Compound & Symmetry & Case & Theory & Valence band maximum below the vacuum level [eV] \\
\hline
barium zinc oxide (Ba$_{5}$ZnO$_{6}$) & #12 & (10$\bar{2}$)-oriented surface, from the bulk band edges & ML-r²SCAN & 3.15 \\
YIn2N3 & Cmc21 & (131) surface, from the bulk band edges & ML-HSE & 4.99 \\